Machine-learning estimates, not calculations

The 1NN complex of As substituting for Hf with the H interstitial in monoclinic HfO2 was studied in ML-HSE06, where its fixed-charge binding energy for As_Hf(-1) + H_i(-1) → As_Hf–H_i(-2) equals 0.63 eV. N on the O sublattice next to the Sc-on-Zr substitution in HfZrO4 (space group Pc) (an ordered alloy) was studied in ML-predicted HSE06, where its charge-conserving binding energy for N_O(+4) + Sc_Zr(-1) → N_O–Sc_Zr(+3) equals 1.35 eV. Within ML-predicted HSE06, Si occupying one Ga site next to Be at an interstitial site in wurtzite GaN is found to have a defect-pair binding energy for Si_Ga(+1) + Be_i(+2) + 2 e⁻ → Si_Ga–Be_i(+1) of -0.2 eV.